The ML-estimated thermal conductivity of CdSnS0.4Te1.6 equals 0.58 W/(m K).
For SrCuO3, the room-temperature ML-estimated linear thermal expansion coefficient is 23 10⁻⁶/K.
Lab notebook, p. 12: Ge6BN9, ML-estimated linear thermal expansion coefficient = 7.5 10⁻⁶ K⁻¹
A: Ba3Zn3N4 has an ML-estimated elastic constant C11 of 109 GPa.